A fitted model's guesses for possibly hypothetical materials (not calculations)

We ran ML-r2SCAN+rVV10 on RbBePaS4 (P21/m) and found that its hole mass is 0.9 m_e.

We ran ML-DFT-r2SCAN on Rb4TlY3O8 (R-3m) and found that its hole mass is 2.1 m_e.